Estimates, from a fitted model

Columns: ML-estimated atomic volume [Å³ per atom]; ML-estimated thermal conductivity [W/(m K)]; ML-estimated formation enthalpy [eV/atom]
Hg₃Se₂F₂, 20.7 0.475 -0.89
Ca₅Mo₁₂Ir₁₉, 16.13 15.7 -0.28
SrIr₂O₂, 14.05 10.1 -1.20
Tm₂MgGe₂, 21.5 16.2 -0.80
ErCu₃Mo₂ClO₈, 14.72 1.44 -1.89
AgH₆C₃ON₂, 9.97 1.15 -0.16
ZrSe₁.₁₁S₀.₈₉, 24.0 6.3 -1.62
SrVAs2O8, 13.30 2.30 -2.11
RbAlAgF₆, 14.51 1.72 -2.86
LiSn₄Co, 19.91 18.2 -0.22
RbZr₂MgF₁₁, 14.84 1.62 -3.88
Co₃TeS₆, 16.23 4.75 -0.46
CsSrCO₃F, 17.65 1.17 -2.64
Rh₇Ca₃O₁₅, 10.72 7.5 -1.57
SrGa6Co2Ru2O16, 10.66 3.33 -1.94
CeGeRe2, 18.76 4.04 -0.40
NbBa₄S₂, 35.7 0.76 -1.25
LiNbH₈C₂O₄, 9.02 1.94 -1.02
C7H22Br7N3Sn2, 14.00 1.10 -0.30
YGa₂ClO₄, 13.92 4.34 -2.70
SmTe2H5O8 (space group P212121), 12.00 0.98 -1.53
TlI₁₃ (space group Fm-3c), 47.0 0.52 -0.10
Na₂Ni₃Br₂F₆, 15.23 2.13 -2.09
Li₅Te₂Cl, 21.7 1.82 -1.36